Surrogate-model predictions for real and hypothetical materials

At the ML-r2SCAN meta-GGA level, a dilute Te solute in A15 W shows a ΔH_sol (elemental solute reference) of 3.0 eV.
At the ML-r2SCAN meta-GGA level, a dilute Al solute in Ru (space group P6₃/mmc) shows a ΔH_sol (elemental solute reference) of -0.6 eV.
At the ML-r2SCAN meta-GGA level, a dilute Sb solute in V (space group Fm-3m) shows a ΔH_sol (elemental solute reference) of -0.9 eV.
According to ML-r2SCAN meta-GGA, a dilute Mg solute in Al (space group P63/mmc) has a ΔH_sol (elemental solute reference) of 0.3 eV.
At the ML-r2SCAN meta-GGA level, a dilute Mo solute in Au shows a ΔH_sol (elemental solute reference) of 1.4 eV.
At the ML-r2SCAN meta-GGA level, a dilute Sb solute in Rh shows a ΔH_sol (elemental solute reference) of -0.5 eV.
At the ML-r2SCAN meta-GGA level, a dilute Sc solute in Pt (space group P6₃/mmc) shows a ΔH_sol (elemental solute reference) of -4.2 eV.
According to ML-r2SCAN meta-GGA, a dilute Se solute in Nb (space group Im-3m) has a ΔH_sol (elemental solute reference) of -0.8 eV.